Os3Pt on amorphous HfO2 with 7 O/nm² between them by ML-DFT-r2SCAN (remark: a learned potential made the glass) => W_sep (unrelaxed) 2.0 J/m2